Neural-network predictions

Calculations on rhombohedral Cs6Cu2Si4HgSe14 (space group R-3) with ML-r2SCAN+rVV10 yield an electron effective mass for density of states calculations of 6 mₑ.

With ML-r²SCAN, we obtain for tetragonal hafnium titanium oxide HfTiO4 (space group I41/a) an electron effective mass for density of states calculations of 9 mₑ.

With ML-r²SCAN, we obtain for monoclinic sodium europium beryllium fluoride NaEuBeF6 (space group P21/m) an electron effective mass for density of states calculations of 22 mₑ.

Calculations on Cu(BrO3)2 (space group P21) with ML-r2SCAN+U yield an electron effective mass for density of states calculations of 9 mₑ.

Calculations on Li2YScTe4 (space group P2/m) with ML-r2SCAN+rVV10 yield an electron effective mass for density of states calculations of 0.8 mₑ.

With ML-r2SCAN+rVV10, we obtain for triclinic C22H36FeN6O12 (space group P-1) an electron effective mass for density of states calculations of 7 mₑ.

With ML-r2SCAN+rVV10, we obtain for MgZnInHgTe2S2 (space group R3m) an electron effective mass for density of states calculations of 0.3 mₑ.

Calculations on tetragonal silver cadmium titanium oxide Ag2CdTiO4 (space group P-4m2) with ML-r²SCAN yield an electron effective mass for density of states calculations of 0.5 mₑ.